* body-centered cubic K(110)/cubic AlAs(100) contact: ML-r2SCAN+rVV10 with HSE06 band edges (remark: this method failed a lab check) electron Schottky barrier 0.65 eV
* Mo2O3(PO4)2 (P21/c): ML-r²SCAN (remark: without LO-TO splitting) highest-frequency Γ mode without LO–TO splitting 1237 1/cm
* R3c ZnSnO3(11-20) on P63/mmc YCuO2(11-20): ML-r2SCAN+rVV10 (remark: this method failed a lab check) work of separation 1.73 J/m2
* Ba1 Ga1 H1 Sn1 (P3m1), Sb atom occupying a Sn lattice site: ML-r2SCAN with HSE06 band edges (remark: further charges may be stable) E(0/−) - E_VBM 0.93 eV
* Al1 Ca1 Sb2 Tl1 (R-3m): ML-r2SCAN+rVV10 ΔHf -0.52 eV per atom
* Cu2 Ge1 Mg1 Se2 Te2 (Fmm2): ML-r2SCAN+rVV10 (remark: without LO-TO splitting) highest-frequency Γ mode without LO–TO splitting 281 1/cm
* CaSnO3/PbSn0.25Ti0.75O3 on BiSc0.75In0.25O3(001): an ML model of a dielectric-dependent hybrid + SOC (remark: this method failed a lab check) VBO (first layer − the second layer) -1.64 eV
* F6 O1 Sr2 Ti1 (Cc), Li interstitial: ML-HSE (remark: further charges may be stable) E(+/0) - E_VBM 4.65 eV
* Cr4AsF15 (R-3c), (11-20) surface: ML-r²SCAN ionization energy 7.15 eV
* Gd3Ga11 (Immm): ML-r²SCAN G 35.7 GPa
* Re1 Si1 W1 (Pnma), (001) surface plane: ML-r²SCAN H2O adsorption energy (r2SCAN) -0.74 eV
* C10H10N4O2 (C2/c): ML-r2SCAN+rVV10 ΔHf -0.13 eV per atom